Neural-network predictions for materials that may not exist (not simulated directly).

compound & space group & case & theory & remark & result \\
\hline
C$_{3}$H$_{5}$ClN$_{2}$O & P2$_{1}$/c & - & ML-r2SCAN+rVV10 & - & conduction-band effective mass 5.0 m0 \\
Al host with W solute at T = 850 K & - & - & ML-r²SCAN & - & ΔG$_{seg}$ (bulk → GB) -0.35 eV \\
Zr$_{3}$Nb$_{3}$Si$_{2}$Te$_{6}$ & P6$_{3}$/m & - & ML-r2SCAN, quasi-harmonic to first order & - & average linear CTE at 300 K (r2SCAN) 10.1 ppm/°C \\
LuSbO4 & C2/c & C on Sb's site, in the growth that favours it most & ML-r2SCAN with HSE06 band edges & further charges may be stable & formation energy for E$_{F}$ in the middle of the band gap 3.41 eV \\
Pt host with Os solute at T = 550 K & - & - & ML-r²SCAN & - & ΔG$_{seg}$ (bulk → GB) 0.01 eV \\
IrSi/Ge(100) Schottky junction & - & - & ML-r²SCAN & - & areal energy density of the interface 1.21 J/m² \\
CsY$_{2}$AuO$_{4}$ & P$\bar{3}$m1 & - & ML-r²SCAN & - & conduction-band effective mass 0.81 m0 \\
Ge$_{14}$H$_{4}$O$_{6}$ & P2$_{1}$/c & - & ML-r2SCAN+rVV10 & - & valence-band hole effective mass 0.54 m0 \\
TlSeS & R3m & - & ML-r2SCAN+rVV10 & - & conduction-band effective mass 0.31 m0 \\
Hf2V6Zn2Co11P2 & P63mc & (0001) surface & ML-r²SCAN & - & WF 4.47 eV \\
TaScP & Pnma & - & ML-r²SCAN & - & bulk modulus 161 GPa \\
amorphous Mg57Al37Si6 oxide & - & - & ML-r²SCAN & a learned potential made the glass & formation energy per atom (ΔE$_{f}$) -2.95 eV atom⁻¹ \\
amorphous B95Ti5 oxide & - & - & ML-r²SCAN & a learned potential made the glass & zero-frequency dielectric constant 3.87 \\
Ca3Zn4B4 & Immm & - & ML-r²SCAN & - & predicted E$_{g}$ 0.00 eV \\
RuSe$_{4}$ & Cccm & - & ML-r2SCAN+rVV10 & - & predicted E$_{g}$ 0.00 eV \\
BaHfGeSi2O9 & Ama2 & - & ML-r²SCAN & - & bulk modulus 111 GPa \\